1. In₀.₃₁₂₅Ga₀.₆₈₇₅P/In₀.₁₈₇₅Al₀.₀₆₂₅Ga₀.₇₅As₀.₈₇₅Sb₀.₁₂₅ interface on GaAs(001): ML-HSE06 with spin–orbit coupling (remark: this method failed a lab check) ΔEc (In₀.₁₈₇₅Al₀.₀₆₂₅Ga₀.₇₅As₀.₈₇₅Sb₀.₁₂₅ relative to In₀.₃₁₂₅Ga₀.₆₈₇₅P) -0.38 eV
2. interface between VB₂ and CdS(101̄0): ML-r²SCAN interface energy 1.28 J m⁻²
3. CaZrO₃/1L MoS₂ heterojunction: ML-r²SCAN with hybrid band edges (remark: a learned potential made the glass; this method failed a lab check) conduction band offset (CaZrO₃ relative to MoS₂) 3.23 eV
4. cubic cobalt ferrite (CoFe₂O₄) (Fd3̄m, cubic), neutral V_O defect, O-rich: ML-r²SCAN+U energy of formation 4.47 eV
5. bilayer LaPtP2Se6: ML-r²SCAN+rVV10 (remark: this method failed a lab check) work of adhesion 0.278 J m⁻²
6. In₀.₅Al₀.₃₁₂₅Ga₀.₁₈₇₅As/Hg₀.₀₆₂₅Cd₀.₉₃₇₅S interface on GaSb(001): ML-HSE06 with spin–orbit coupling (remark: this method failed a lab check) ΔEv (In₀.₅Al₀.₃₁₂₅Ga₀.₁₈₇₅As relative to Hg₀.₀₆₂₅Cd₀.₉₃₇₅S) 1.08 eV
7. CdTe/CdSe0.375Te0.625 on Zn0.375Cd0.625Te(001): ML-HSE06 with spin–orbit coupling (remark: this method failed a lab check) ΔEc (CdSe₀.₃₇₅Te₀.₆₂₅ relative to CdTe) -0.34 eV
8. Hf7Pd8Sn4Sb4 (I-4m2), (116) surface: ML-r²SCAN surface energy γ 1.61 J m⁻²
9. GaTc3Ni2Hg2Mo2W (P4/mmm): ML-GGA-PBEsol shear elastic modulus 66 GPa
10. Pc Ag2ZnSiO4(010) on I-42d CuInSe2(110): ML-r²SCAN+rVV10 with HSE06 band edges ΔEv (Ag₂ZnSiO₄ relative to CuInSe₂) -1.34 eV
11. triclinic Zn₂AlNb₂ScF₁₈ (P1̄, triclinic): ML-r²SCAN (remark: without LO-TO splitting) ω_max(Γ) 701 cm⁻¹
12. cubic SbPt₃(111) surface (Pm3̄m, cubic): ML-r²SCAN fluorine adsorption energy calculated with the r²SCAN functional 0.04 eV
13. orthorhombic disilicon carbide (Si₂C) (Pna2₁, orthorhombic): ML-r²SCAN bulk elastic modulus 146 GPa
14. cubic Ir₂P(100)/cubic Ge(100) stack: ML-r²SCAN+rVV10 (remark: this method failed a lab check) interfacial work of separation 4.05 J m⁻²
15. orthorhombic W₅SrSi₃ (Pmm2, orthorhombic): ML-r²SCAN bulk elastic modulus 171 GPa
16. triclinic Mg₄Ti₈O₂₃B₂ (P1, triclinic): ML-r²SCAN predicted energy band gap 3.19 eV
17. amorphous C₇H₃ (1.817 g/cm3): ML-r²SCAN+rVV10 (remark: a learned potential made the glass) Young's modulus 131 GPa
18. amorphous silicon-carbon-nitrogen-hydrogen (45 at.% Si, 9 at.% C, 43 at.% N and 3 at.% H, 2.771 g/cm3): ML-r²SCAN+rVV10 (remark: a learned potential made the glass) formation energy E_f -0.75 eV per atom
19. amorphous aluminum silicon oxynitride (Al₀.₆₁Si₀.₃₉O₁.₃₄N₀.₂₃₇): ML-r²SCAN (remark: a learned potential made the glass) energy of formation -2.71 eV per atom
20. orthorhombic MoGaDyO₆(110) surface (Pna2₁, orthorhombic): ML-r²SCAN+U surface energy γ 1.13 J m⁻²
21. K4Li3Y3Se6S2 (R-3m): ML-r²SCAN me* 0.66 m_e
22. tetragonal MgSrGeTe₄ (I4̄, tetragonal): ML-r²SCAN+rVV10 E_form -0.82 eV per atom
23. RuAl(110) contact to 1L InSe: ML-r²SCAN+rVV10 unrelaxed interfacial cleavage energy 2.50 J m⁻²
24. tetragonal AgSrSF (P4/nmm, tetragonal): ML-r²SCAN shear elastic modulus 31.7 GPa